Estimates for ideal, clean interfaces

Task: estimate the estimated r2SCAN+rVV10 result for TiRu (111) [Pm3̄m] with a NbSb₂ (101̄) [C2/m] overlayer.
Answer: work of separation 3.25 J/m²

Task: estimate the estimated r2SCAN+rVV10 result for Ag (111) on NbB (111) (CrB structure) (remark: this method has passed no lab check, and failed one on pairs that react).
Answer: work of separation 2.46 J/m²

Q: What does estimated r2SCAN+rVV10 give for Rh (111) on GaPO₄ (011̄2) (berlinite structure) (remark: this method failed a lab check: a work of adhesion's change between two substrates)?
A: The work of separation is 1.18 J/m².

Task: estimate the estimated r2SCAN+rVV10 result for Ti₂C (111) [Fd3̄m] with a Hf (0001) [P6₃/mmc] overlayer.
Answer: work of separation 5.25 J/m²

Task: estimate the estimated r2SCAN+rVV10 result for I4/mmm Pt2Si(112) on I4/mmm OsAl2(001) (remark: this method failed a lab check: work of separation).
Answer: work of separation 3.09 J/m²

Q: What does estimated r2SCAN+rVV10 give for Ti (101̄0) [P6₃/mmc] with a Ni₂Ge (100) [Pnma] overlayer?
A: The work of separation is 4.06 J/m².

Q: What does estimated r2SCAN+rVV10 give for In₂Si₂O₇ (110) [C2/m] with a HoRh (100) [Pm3̄m] overlayer (remark: this method failed a lab check: work of separation)?
A: The work of separation is 3.14 J/m².

Task: estimate the estimated r2SCAN+rVV10 result for GeS (100) [Pnma] with a Pm (0001) [P6₃/mmc] overlayer (remark: this method failed a lab check: work of separation).
Answer: work of separation 2.11 J/m²

Task: estimate the estimated r2SCAN+rVV10 result for V₃B₂ (201) [P4/mbm] with a MgAg (110) [Pm3̄m] overlayer.
Answer: work of separation 2.83 J/m²

Q: What does estimated r2SCAN+rVV10 give for RbBr (110) [Fm3̄m] with a W (110) [Im3̄m] overlayer (remark: this method failed a lab check: work of separation)?
A: The work of separation is 0.47 J/m².

Task: estimate the estimated r2SCAN+rVV10 result for Ge₄As₂Te₇ (0001) [R3̄m] with a CrB₄ (001) [Pnnm] overlayer (remark: this method failed a lab check: work of separation).
Answer: work of separation 1.22 J/m²

Q: What does estimated r2SCAN+rVV10 give for Ba₂ZnSb₂ (010) [Ibam] with a K₂PdCl₄ (001) [P4/mmm] overlayer?
A: The work of separation is 0.47 J/m².

Q: What does estimated r2SCAN+rVV10 give for Ti₃AlN (100) [Pm3̄m] with a TiC (100) [Fm3̄m] overlayer?
A: The work of separation is 2.81 J/m².

Q: What does estimated r2SCAN+rVV10 give for Cu₃TaTe₄ (110) [P4̄3m] with a Ti₃Se₄ (101̄0) [P6₃/m] overlayer (remark: this method failed a lab check: work of separation)?
A: The work of separation is 0.85 J/m².

Q: What does estimated r2SCAN+rVV10 give for Ag₂MoO₄ (110) [Fd3̄m] with a PdCu₃ (110) [Pm3̄m] overlayer (remark: this method failed a lab check: work of separation)?
A: The work of separation is 1.95 J/m².

Q: What does estimated r2SCAN+rVV10 give for ScSb (100) [Fm3̄m] with a Be (0001) [P6₃/mmc] overlayer?
A: The work of separation is 1.44 J/m².